Crystal	Theory	Remark	Energy of formation [eV atom⁻¹]
amorphous GeAsTe (atomic ratio Ge:As:Te = 13:12:75)	ML-r2SCAN+D3	a learned potential made the glass	0.10
amorphous GeSbTeSe (atomic ratio Ge:Sb:Te:Se = 32:17:24:27)	ML-r2SCAN+D3	a learned potential made the glass	-0.03
amorphous Si–Sr–Al–Y–O (14.1 at.% Si, 10.2 at.% Sr, 9.8 at.% Al, 5.1 at.% Y and 60.8 at.% O)	ML-r²SCAN	a learned potential made the glass	-3.24
amorphous Ti–Si–Ta–O (14.8 at.% Ti, 14.8 at.% Si, 3.3 at.% Ta and 67.2 at.% O)	ML-r²SCAN	a learned potential made the glass	-2.94
amorphous Sb36Te28S36	ML-r2SCAN+D3	a learned potential made the glass	-0.12
amorphous Al–Si–Ta–O (17.3 at.% Al, 12.3 at.% Si, 5.6 at.% Ta and 64.7 at.% O)	ML-r²SCAN	a learned potential made the glass	-3.00
amorphous La49Si41Al10 oxide	ML-r²SCAN	a learned potential made the glass	-3.39
amorphous AsSbSe (atomic ratio As:Sb:Se = 3:38:59)	ML-r2SCAN+D3	a learned potential made the glass	-0.18
amorphous GeAsS (atomic ratio Ge:As:S = 14:11:75)	ML-r2SCAN+D3	a learned potential made the glass	-0.11
amorphous Si–La–O–N (20.1 at.% Si, 17.8 at.% La, 52.1 at.% O and 9.9 at.% N)	ML-r²SCAN	a learned potential made the glass	-3.02
amorphous Al–Si–Ti–O (26 at.% Al, 8.7 at.% Si, 3 at.% Ti and 62.3 at.% O)	ML-r²SCAN	a learned potential made the glass	-3.08
amorphous Si–Ti–Y–O–N (22.4 at.% Si, 8.3 at.% Ti, 3.8 at.% Y, 62.2 at.% O and 3.3 at.% N)	ML-r²SCAN	a learned potential made the glass	-2.93
amorphous Ti–Ge–O (26.7 at.% Ti, 6.7 at.% Ge and 66.7 at.% O)	ML-r²SCAN	a learned potential made the glass	-2.64
amorphous La53Al32Si15 oxide	ML-r²SCAN	a learned potential made the glass	-3.43
amorphous Ge57Sr29Y8Ta6 oxide	ML-r²SCAN	a learned potential made the glass	-2.60
amorphous GaGeTeS (atomic ratio Ga:Ge:Te:S = 10:12:46:32)	ML-r2SCAN+D3	a learned potential made the glass	-0.18
amorphous Y61Ge39 oxide	ML-r²SCAN	a learned potential made the glass	-3.08
amorphous Si34Te50Se16	ML-r2SCAN+D3	a learned potential made the glass	-0.08
amorphous Ge34As8S58	ML-r2SCAN+D3	a learned potential made the glass	-0.22
amorphous As95Ti5 oxide	ML-r²SCAN	a learned potential made the glass	-1.83
amorphous Y–La–Si–O (18.9 at.% Y, 16.9 at.% La, 3.5 at.% Si and 60.7 at.% O)	ML-r²SCAN	a learned potential made the glass	-3.47
amorphous Si–Al–Y–O (26.4 at.% Si, 6.6 at.% Al, 1.7 at.% Y and 65.3 at.% O)	ML-r²SCAN	a learned potential made the glass	-2.98
amorphous Ga–Si–O–N (26.6 at.% Ga, 13.7 at.% Si, 44.1 at.% O and 15.5 at.% N)	ML-r²SCAN	a learned potential made the glass	-2.04
amorphous GaGeSbSe (atomic ratio Ga:Ge:Sb:Se = 7:11:13:69)	ML-r2SCAN+D3	a learned potential made the glass	-0.21
amorphous GaTeS (atomic ratio Ga:Te:S = 18:65:17)	ML-r2SCAN+D3	a learned potential made the glass	-0.16
amorphous Sr–Ga–O–N (23.8 at.% Sr, 22.9 at.% Ga, 43.7 at.% O and 9.6 at.% N)	ML-r²SCAN	a learned potential made the glass	-2.32
amorphous Si71La23Ti6 oxide	ML-r²SCAN	a learned potential made the glass	-3.12
amorphous S79Al18Sc3 oxynitride with 9% N	ML-r²SCAN	a learned potential made the glass	-2.19
amorphous Al80Ta20 oxide	ML-r²SCAN	a learned potential made the glass	-3.07
amorphous Sc52Sb48 oxynitride with 27% N	ML-r²SCAN	a learned potential made the glass	-2.06
amorphous GaTe (atomic ratio Ga:Te = 66:34)	ML-r2SCAN+D3	a learned potential made the glass	-0.28
amorphous GeAsTeS (atomic ratio Ge:As:Te:S = 13:33:40:14)	ML-r2SCAN+D3	a learned potential made the glass	0.05